Estimates, from a fitted model

For each compound: ML-estimated enthalpy of formation [eV per atom]; ML-estimated Debye θ [K]; ML-estimated bulk modulus [GPa]
FeI3 (ferric iodide) = -0.30, 120, 12.8
CoNdO7Si2 = -2.9, 503, 117
SeBr2 = -0.21, 118, 10.1
O3RhYb = -2.3, 395, 198
MoNa3P3 = -0.48, 273, 27.9
Cd4MnO5 = -1.5, 350, 146
AgBrH2HfN2 = -0.76, 221, 49.9
NiPt3 = -0.05, 284, 256
Br5Sn = -0.67, 106, 7.4
BMoTl = -0.04, 301, 142
B4Ba8O16Tc = -2.9, 302, 70
GaI (gallium monoiodide) (space group P4_2/ncm, No. 138) = -0.42, 149, 19.4
Lu6Sb2As2O19 = -2.9, 414, 165
Ge2N3 = -0.17, 653, 205
Rb2TiO3 = -2.7, 282, 47.4
BrCeTe = -2.0, 192, 42.7